## Cu2ZnFeS4 in Pmn21
ML-r2SCAN results
max. energy harvesting FoM: 0.49 GPa

## rhombohedral MgCdTe2 in R3m, rhombohedral
ML-r2SCAN+rVV10 and r2SCAN results
max. energy harvesting FoM: 0.22 GPa

## KTbPbS4 in P21
ML-r2SCAN+rVV10 and r2SCAN results
max. energy harvesting FoM: 0.56 GPa

## monoclinic Zn2Si2AsP3 in C2, monoclinic
ML-r2SCAN results
max. energy harvesting FoM: 0.16 GPa

## rhombohedral Ni3MoO6 in R3, rhombohedral
ML-r2SCAN+U and HSE06 results
max. energy harvesting FoM: 13.14 GPa

## triclinic Mg2ZnCr3F15 in P1, triclinic
ML-r2SCAN+U and HSE06 results
max. energy harvesting FoM: 0.49 GPa

## cubic AgBiGd4S8 in F-43m, cubic
ML-r2SCAN and PBEsol+U results
max. energy harvesting FoM: 0.20 GPa

## orthorhombic BiCrGeO5 in P2_12_12_1, orthorhombic
ML-r2SCAN+U and HSE06 results
max. energy harvesting FoM: 0.82 GPa

## rhombohedral Ge4Te3S in R3m, rhombohedral
ML-r2SCAN+rVV10 and r2SCAN results
max. energy harvesting FoM: 13.32 GPa

## monoclinic NiCuFeF7 in Cc, monoclinic
ML-r2SCAN+U and HSE06 results
max. energy harvesting FoM: 0.38 GPa

## monoclinic Cd2Ge2AsP3 in C2, monoclinic
ML-r2SCAN results
max. energy harvesting FoM: 0.13 GPa

## SrNiFeF7 in Cc
ML-r2SCAN+U and HSE06 results
max. energy harvesting FoM: 0.58 GPa

## Ag4TiTe4 in I-42m
ML-r2SCAN+rVV10 and r2SCAN results
max. energy harvesting FoM: 0.95 GPa

## hexagonal Na2B10H10 in P6_422, hexagonal
ML-r2SCAN results
max. energy harvesting FoM: 0.03 GPa

## tetragonal Ba4SbAsO in I4mm, tetragonal
ML-r2SCAN+rVV10 and r2SCAN results
max. energy harvesting FoM: 0.18 GPa

## monoclinic PbFeF4 in Cc, monoclinic
ML-PBEsol+U results
max. energy harvesting FoM: 8.78 GPa